# Approximate values from a learned model

When Sr3Ca2HfZn3Pd2 (Cmmm) is calculated with ML-r2SCAN (remark: probably metallic, and in good metals electrons carry most of the heat), the minimum lattice thermal conductivity is 0.410 W/(m K).
We ran ML-r2SCAN on Pb$_2$BiCu$_3$Sc$_4$S$_{11}$ (#166) and found that its minimum lattice thermal conductivity is 0.733 W/(m K).
When Cu$_2$LaB$_2$O (#139) is calculated with ML-r2SCAN (remark: probably metallic, and in good metals electrons carry most of the heat), the minimum lattice thermal conductivity is 1.33 W/(m K).
When Zn3GeO7 (P1) is calculated with ML-r2SCAN, the minimum lattice thermal conductivity is 1.09 W/(m K).
We ran ML-r2SCAN on Sc$_3$Ti$_6$As$_2$Au$_3$N (#115) (remark: probably metallic, and in good metals electrons carry most of the heat) and found that its minimum lattice thermal conductivity is 0.97 W/(m K).
We ran ML-r2SCAN+U on Mn$_2$Ge$_3$VP$_6$O$_{24}$ (#1) and found that its minimum lattice thermal conductivity is 1.64 W/(m K).
We ran ML-r2SCAN on Ir$_2$Ho$_5$O$_{12}$ (#12) and found that its minimum lattice thermal conductivity is 1.10 W/(m K).
We ran ML-r2SCAN on MgTiPdCu (F-43m) (remark: probably metallic, and in good metals electrons carry most of the heat) and found that its minimum lattice thermal conductivity is 0.94 W/(m K).
We ran ML-r2SCAN on NaBO$_2$ (#122) and found that its minimum lattice thermal conductivity is 2.62 W/(m K).
We ran ML-r2SCAN+U on Hf11NiO24 (Pmm2) and found that its minimum lattice thermal conductivity is 1.28 W/(m K).
We ran ML-r2SCAN+rVV10 on InLa$_3$Te$_6$ (#36) and found that its minimum lattice thermal conductivity is 0.341 W/(m K).
When IrMg$_2$C$_2$ (#164) is calculated with ML-r2SCAN (remark: probably metallic, and in good metals electrons carry most of the heat), the minimum lattice thermal conductivity is 1.20 W/(m K).
We ran ML-r2SCAN on Pa$_{45}$Se$_{16}$ (#12) (remark: probably metallic, and in good metals electrons carry most of the heat) and found that its minimum lattice thermal conductivity is 0.484 W/(m K).
We ran ML-r2SCAN on TiV$_3$Ge$_2$C$_2$ (#156) (remark: probably metallic, and in good metals electrons carry most of the heat) and found that its minimum lattice thermal conductivity is 1.61 W/(m K).
We ran ML-r2SCAN on Ti$_2$NiTe$_4$ (#12) (remark: probably metallic, and in good metals electrons carry most of the heat) and found that its minimum lattice thermal conductivity is 0.586 W/(m K).
We ran ML-r2SCAN on Ru2CGa (F-43m) (remark: probably metallic, and in good metals electrons carry most of the heat) and found that its minimum lattice thermal conductivity is 1.43 W/(m K).